Estimated by a model fitted to DFT

Compound, Space group, Case, Functional, Remark, Result
polar orthorhombic HfO2, -, complex of La replacing a Hf atom and Lu at a Hf site, ML-estimated HSE06, shallow levels aren't counted, E(+2/+1) − E_VBM 0.42 eV
wurtzite GaN, P63mc, extra N atom between lattice sites paired with Y on the Ga sublattice at nearest-neighbour distance, ML-HSE06, -, binding energy with the Fermi level at mid-gap 0.03 eV
diamond-cubic Ge, -, interstitial C next to interstitial N, estimated HSE06, shallow levels aren't counted, thermodynamic charge transition level (0/-1) from the valence band 0.55 eV
C, Fd-3m, complex of substitutional Mg on the C sublattice and substitutional Se on the C sublattice, surrogate HSE06, -, binding energy (positive if they attract) (Fermi level at the valence band's top) 1.77 eV
4H-SiC, -, complex of a single K interstitial and a vacancy left by a missing Si atom at nearest-neighbour separation, surrogate HSE06, -, pair binding energy at total charge 0 2 eV
θ-Al2O3, -, Y at a site normally held by Al immediately neighbouring Li substituting for Al, estimated HSE06, -, Fermi-level-dependent binding energy at the valence band's top 0.51 eV